NaLiMg2Zn2Al2Te8 [P-4]; ML-r²SCANh (remark: without LO-TO splitting); top zone-centre optical mode 348 cm^-1
C$_8$H$_{16}$O$_4$ [I4]; ML-r2SCAN (remark: without LO-TO splitting); top zone-centre optical mode 3056 cm^-1
AlCsP$_2$SeS$_6$ [C2]; ML-r²SCAN+rVV10 (remark: without LO-TO splitting); top zone-centre optical mode 601 cm^-1
PuNiRbS$_3$ [Cmcm]; ML-r2SCAN (remark: without LO-TO splitting); top zone-centre optical mode 331 cm^-1
La3YMo2O12 [P-1]; ML-r2SCAN (remark: without LO-TO splitting); top zone-centre optical mode 876 cm^-1
SnAg$_2$BaS$_4$ [I$\bar{4}$2m]; ML-r²SCAN+rVV10 (remark: without LO-TO splitting); top zone-centre optical mode 354 cm^-1
Cs$_4$AsH [C2/c]; ML-r²SCAN+rVV10 (remark: without LO-TO splitting); top zone-centre optical mode 523 cm^-1
Ga$_2$Na$_3$KB$_2$O$_8$ [P2$_1$]; ML-r2SCAN (remark: without LO-TO splitting); top zone-centre optical mode 1298 cm^-1